C2/c Nb2O5(001) on I4/mmm Rb2CaH4(001)
functional: ML-r2SCAN+rVV10 with HSE06 band edges
valence-band offset (Nb2O5 minus Rb2CaH4): -2.3 eV